{"compound": "La3ZnSn", "space_group": "C2/m", "method": "ML-r2SCAN meta-GGA", "resistivity–mean free path product (ρλ) [×10⁻¹⁶ Ω m²]": 37}